At the ML-r2SCANh level, Zn11Sb8Te7Se4 (space group R3m) shows a formation energy per atom of -0.46 eV per atom.
According to ML-r2SCAN+U, monoclinic Pt<sub>2</sub>Pd<sub>3</sub>Co<sub>5</sub>Ca<sub>10</sub>O<sub>25</sub> (space group Cm, No. 8) has a formation energy per atom of -2.02 eV per atom.
According to ML-r²SCAN, Ta21Ti3Ni8Ru4 (space group R3m) has a formation energy per atom of -0.28 eV per atom.
According to ML-r2SCAN+rVV10, hexagonal CoMgOS (space group P6<sub>3</sub>mc, No. 186) has a formation energy per atom of -1.55 eV per atom.
According to ML-r²SCAN, monoclinic Ga<sub>2</sub>Al<sub>2</sub>Ag<sub>3</sub> (space group C2/m, No. 12) has a formation energy per atom of 0.04 eV per atom.
According to ML-r²SCAN, W2TeSe3 (space group P21/m) has a formation energy per atom of -0.42 eV per atom.
According to ML-r²SCAN, monoclinic Bi<sub>2</sub>S<sub>3</sub>O<sub>12</sub> (space group P2<sub>1</sub>/c, No. 14) has a formation energy per atom of -1.49 eV per atom.
According to ML-r²SCAN, monoclinic Cu<sub>8</sub>TeS<sub>4</sub> (space group Cm, No. 8) has a formation energy per atom of -0.17 eV per atom.